Estimates for ideal, clean interfaces

At the estimated r2SCAN+rVV10 level, Pt(111) on top of Si-terminated RuSi(111) (caesium chloride structure) (remark: this method has passed no lab check, and failed one on pairs that react) shows an ideal work of separation (W<sub>sep</sub>) of 4.33 J/m².